Rough figures, taken from calculations and perturbed at random.

Going by approximate r2SCAN (Ansatz, unrelaxed), the ΔE_seg (bulk reference) for P-doped a-Ti0.50(Si,Ge)0.50/Si0.5Ge0.5 contact sample 12 (dopant on Si site 2, plane 3, coordination: 2 Ge + 2 Si) should be -0.67 eV.
We consider S_Si at the a-Ti0.33Si0.67/Si contact (plane 2, site 4, 4 Si neighbours, sample 4), for which the approximate r2SCAN (VASP, relaxed, force limit: 0.01) ΔE_seg (bulk reference) is about -1.47 eV.
For S for Ge in plane 2 (site 4, with 1 Ti and 4 Ge as neighbours) at a contact of amorphous Ti0.50Ge0.50 on Ge, sample 1, the ΔE_seg (bulk reference) at the approximate r2SCAN (VASP, relaxed) level of theory is about -1.54 eV.
As for substitutional S at the Ge site with 4 Ti and 2 Ge neighbours (site 8) on the amorphous side of the a-Ti0.50(Si,Ge)0.50/Si0.5Ge0.5 interface (wide sample 3), the ΔE_seg (bulk reference) with approximate r2SCAN (VASP, relaxed) comes out at -3.41 eV.
Approximate r2SCAN (VASP, unrelaxed, k points: 3) predicts the ΔE_seg (bulk reference) for Ga_Si at the a-Ti0.50Si0.50/Si interface (wide sample 9, layer 1, site 5, nearest neighbors: 2 Ti, 3 Si) to be about -1.0 eV.
For the Sn-for-Si substitution in layer 2 of a-Ti0.50Si0.50/Si interface sample 9 (site 4, NN: 2 Ti + 4 Si), the approximate r2SCAN (VASP, relaxed) ΔE_seg (bulk reference) is about -0.52 eV.
The approximate HSE06 with spin–orbit coupling functional places the ΔE_seg (bulk reference) for P in a void of the film (site 2, with 3 Ti and 5 Si as neighbours) at a contact of amorphous Ti0.50Si0.50 on Si, sample 23 at about 0.5 eV.
Based on approximate HSE06 with spin–orbit coupling, the ΔE_seg (bulk reference) for the Al-for-Ge substitution in layer 1 of a-Ni0.50Ge0.50/Ge interface sample 3 (site 4, NN: 2 Ni + 2 Ge) is estimated at -0.48 eV.
For B for Si in plane 3 (site 1, with 4 Si as neighbours) at a contact of amorphous Ti0.50Si0.50 on Si, sample 26, the ΔE_seg (bulk reference) at the approximate r2SCAN (Ansatz, on VASP's structure, k points: 4) level of theory is -0.9 eV.
At the approximate HSE06 with spin–orbit coupling level, the ΔE_seg (bulk reference) for B in a void on the film side of the a-Ti0.50(Si,Ge)0.50/Si0.5Ge0.5 interface (sample 3, site 3, coordinated by 3 Ti, 3 Ge and 1 Si) is -1.39 eV.
